Output of a DFT surrogate for materials that may not exist (not calculations):

ML-r²SCAN run on Sr4GaBi (C2/c) finished: worst-axis resistivity scaling figure of merit ρ0 × λ = 166 ×10⁻¹⁶ Ω m²
ML-r²SCAN run on Rh8Au2Bi (R-3) finished: worst-axis resistivity scaling figure of merit ρ0 × λ = 13.9 ×10⁻¹⁶ Ω m²
ML-r²SCAN run on Ca7Mg3Sc2Zn9 (C2/m) finished: worst-axis resistivity scaling figure of merit ρ0 × λ = 34.4 ×10⁻¹⁶ Ω m²
ML-r²SCAN run on Th2IrRh (Cmcm) finished: worst-axis resistivity scaling figure of merit ρ0 × λ = 25.6 ×10⁻¹⁶ Ω m²
ML-r²SCAN run on MnFe2Pt (P-4m2) finished: worst-axis resistivity scaling figure of merit ρ0 × λ = 13.4 ×10⁻¹⁶ Ω m²
ML-r²SCAN run on AcPd4Ge3 (P4/mmm) finished: worst-axis resistivity scaling figure of merit ρ0 × λ = 17.9 ×10⁻¹⁶ Ω m²
ML-r²SCAN run on Ba15Ca10Pd2Pt3 (Cmcm) finished: worst-axis resistivity scaling figure of merit ρ0 × λ = 63 ×10⁻¹⁶ Ω m²
ML-r²SCAN run on Sr2ScSn4Si3 (P-4m2) finished: worst-axis resistivity scaling figure of merit ρ0 × λ = 57 ×10⁻¹⁶ Ω m²